{"compound": "LaSeF(10-10) (P6_3/mmc) on Ag3PS4(010) (Pmn2_1)", "method": "ML-r²SCAN+rVV10", "remark": "this method failed a lab check", "work of separation [J/m²]": 0.43}
{"compound": "Li3P2Tl3(0001) slab", "space_group": "R-3m, #166", "method": "ML-r²SCAN+rVV10", "ionization energy [eV]": 3.64}
{"compound": "Hf2Cu3Pd3", "space_group": "C2/m", "system": "(311) surface", "method": "ML-r²SCAN+rVV10", "work function [eV]": 4.48}
{"compound": "CoO3Zr(0001) slab", "space_group": "R-3, #148", "method": "ML-r²SCAN+U", "surface energy [J/m²]": 0.82}
{"compound": "HfTiSiSnO8", "space_group": "R-3m", "system": "neutral O vacancy, O-rich", "method": "ML-DFT (r2SCAN)", "formation energy [eV]": 4.34}
{"compound": "Ag3BaGa2(10-11) slab", "space_group": "P6/mmm, #191", "method": "ML-DFT (r2SCAN)", "work function [eV]": 3.36}
{"compound": "C2Cu4Y", "space_group": "P4_2/mnm, #136", "method": "ML-DFT (r2SCAN)", "phonon-limited resistivity at 300 K [μΩ cm]": 18.6}
{"compound": "Ruddlesden-Popper Ca2MnO4", "space_group": "I4_1/acd, #142", "method": "ML-r²SCAN+U and HSE06", "electronic permittivity": 4.93}
{"compound": "C2Ge3Y9", "space_group": "P-3m1, #164", "method": "ML-DFT (r2SCAN)", "shear modulus [GPa]": 46.1}
{"compound": "MnCeCl6", "space_group": "C2/m", "method": "ML-hybrid DFT (HSE06)", "estimated band gap [eV]": 1.90}
{"compound": "Mg3O24P6V4", "space_group": "P-1, #2", "method": "ML-r²SCAN+U", "electron effective mass [electron masses]": 32}
{"compound": "melt-quenched amorphous SiYAlOxNy (Si:Y:Al = 46:31:23, O:N = 77:23)", "method": "an ML model of a learned potential", "density [g/cm³]": 3.59}
{"compound": "B2BaO4", "space_group": "P2_12_12_1, #19", "method": "ML-hybrid DFT (HSE06)", "electronic permittivity": 2.64}
{"compound": "FeAsPt", "space_group": "P21/c", "method": "ML-DFT (r2SCAN)", "plasma frequency [eV]": 2.39}
{"compound": "Al2Zn3(01-15) slab", "space_group": "R-3m, #166", "method": "ML-DFT (r2SCAN)", "surface energy [J/m²]": 0.74}
{"compound": "CoGaO8V2", "space_group": "Cmcm, #63", "method": "ML-r²SCAN+U and HSE06", "static dielectric constant": 10.3}
{"compound": "HfSi2(010) (Cmcm) on YCuO2(11-20) (P6_3/mmc), fit 3", "method": "ML-r²SCAN+rVV10", "remark": "this method failed a lab check", "work of separation [J/m²]": 1.93}
{"compound": "Fe3IrLaSb12", "space_group": "R-3, #148", "method": "ML-DFT (r2SCAN)", "electronic permittivity": 29.2}
{"compound": "Pt3Te4/Ga2AsP(110) contact", "method": "ML-DFT (r2SCAN)", "interface energy [J/m²]": 0.53}
{"compound": "F2S3SnSr2", "space_group": "C2/m, #12", "method": "ML-DFT (r2SCAN)", "remark": "without LO-TO splitting", "highest zone-center phonon [cm⁻¹]": 410}
{"compound": "monolayer SnS2 on TiN(100)", "method": "ML-r²SCAN+rVV10 with HSE06 band edges", "remark": "this method failed a lab check", "electron barrier [eV]": 0.13}
{"compound": "BaLa2O4", "space_group": "Fd-3m, #227", "system": "Au-on-La substitution (Au_La)", "method": "ML-hybrid DFT (HSE06)", "remark": "further charges may be stable", "transition level above valence band (0/-1) [eV]": 1.81}
{"compound": "GaAs1−xSbx (x = 0.25)/In0.25Al0.5625Ga0.1875As heterostructure on GaAs(001)", "method": "ML-HSE06 + spin-orbit coupling", "remark": "this method failed a lab check", "hole barrier from the first layer into the second [eV]": 0.61}
{"compound": "Co2F7Ga", "space_group": "C222_1, #20", "method": "ML-r²SCAN+U", "electron effective mass [electron masses]": 8.0}